Surrogate-model predictions

Formula, Functional, Remark, Result
tetragonal YB4(001) covered by hexagonal WN(0001), surrogate r2SCAN+rVV10, -, separation work 4.67 J/m²
tetragonal Si3Ge(112) [diamond structure (110)] covered by cubic Co2MnSi(110), surrogate r2SCAN+rVV10, this method failed a lab check: work of separation, separation work 3.32 J/m²
CsCl-type TmTl(111) covered by orthorhombic BiTi8O7(010), surrogate r2SCAN+rVV10, -, separation work 1.89 J/m²
C40 NbGe2(10-11) covered by hexagonal Sr(10-10), surrogate r2SCAN+rVV10, -, separation work 2.05 J/m²
Pm-3m YZn(110) on P4/mmm TiAlN2(110) [rock salt (100)], surrogate r2SCAN+rVV10, -, separation work 1.59 J/m²
interface between Al3Sc(111) and ZrC(110) (rock salt structure), surrogate r2SCAN+rVV10, "this method has passed no lab check, and failed one on pairs that react", ideal work of separation (W_sep) 3.76 J/m²
orthorhombic Mo2C(010) covered by cubic Ir(111), surrogate r2SCAN+rVV10, -, separation work 5.4 J/m²
C2/m Hf2Te(100) on P-6m2 ZrTe(11-20), surrogate r2SCAN+rVV10, -, separation work 1.43 J/m²
rhombohedral RbHoS2(10-14) covered by tetragonal ZrAl3(101), surrogate r2SCAN+rVV10, this method failed a lab check: work of separation, separation work 1.05 J/m²
I41/a SrMoO4(001) on R-3m NaYS2(10-14), surrogate r2SCAN+rVV10, -, separation work 0.93 J/m²
P63/m Ti3Se4(10-10) on F-43m CdS(110), surrogate r2SCAN+rVV10, this method failed a lab check: work of separation, separation work 0.91 J/m²
hexagonal Zn(0001) covered by cubic ZrN(100), surrogate r2SCAN+rVV10, -, separation work 1.67 J/m²
P63/mmc Ti(0001) on Pm-3n Nb3Sn(110), surrogate r2SCAN+rVV10, -, separation work 4.55 J/m²
tetragonal Ba2ZnN2(110) covered by half-Heusler YNiSb(110), surrogate r2SCAN+rVV10, -, separation work 1.3 J/m²
tetragonal Ca4As2O(001) covered by bcc Cs(100), surrogate r2SCAN+rVV10, this method failed a lab check: work of separation, separation work 0.29 J/m²
monoclinic CuAl(11-2) covered by cubic YPd3(100), surrogate r2SCAN+rVV10, -, separation work 3.63 J/m²
stannite Cu2CdSnTe4(001) covered by tetragonal NbPd3(001), surrogate r2SCAN+rVV10, this method failed a lab check: work of separation, separation work 2.4 J/m²
fcc Co(110) covered by fcc Ni(111), surrogate r2SCAN+rVV10, -, separation work 3.88 J/m²
tetragonal AlInP2(112) [zincblende (110)] covered by cubic La(111), surrogate r2SCAN+rVV10, this method failed a lab check: work of separation, separation work 2.13 J/m²
CsCl-type TbZn(110) covered by cubic ScS(100), surrogate r2SCAN+rVV10, -, separation work 1.45 J/m²
P42/mnm TaO2(100) on P4/mmm TiAlN2(001) [rock salt (100)], surrogate r2SCAN+rVV10, -, separation work 2.32 J/m²
fcc Ag(100) covered by cubic PmPo(100), surrogate r2SCAN+rVV10, -, separation work 1.44 J/m²
CsCl-type NdCd(100) covered by orthorhombic Cu3Sn(100), surrogate r2SCAN+rVV10, -, separation work 2.32 J/m²
tetragonal Ba2SnO4(001) covered by α-Pt2Si(101), surrogate r2SCAN+rVV10, this method failed a lab check: work of separation, separation work 0.82 J/m²
C15 YPt2(111) covered by fcc Pd(100), surrogate r2SCAN+rVV10, -, separation work 4.27 J/m²
Fm-3m Yb(100) on Pnma NiSi(111), surrogate r2SCAN+rVV10, -, separation work 2.87 J/m²
η′-Cu6Sn5(001) covered by α-Pt2Si(100), surrogate r2SCAN+rVV10, -, separation work 2.43 J/m²
tetragonal SrS2(001) covered by anti-Ruddlesden-Popper Ca4P2O(001), surrogate r2SCAN+rVV10, -, separation work 1.08 J/m²
trigonal TiSe2(0001) covered by rutile RuO2(100), surrogate r2SCAN+rVV10, -, separation work 0.35 J/m²
kesterite Cu2ZnSnS4(001) covered by orthorhombic Y3TaO7(010), surrogate r2SCAN+rVV10, -, separation work 1.4 J/m²
trigonal CaO2H2(0001) covered by bcc Na(111), surrogate r2SCAN+rVV10, this method failed a lab check: work of separation, separation work 0.45 J/m²
P-3m1 BaMg2As2(0001) on F-43m AlSb(111)B, surrogate r2SCAN+rVV10, -, separation work 1.08 J/m²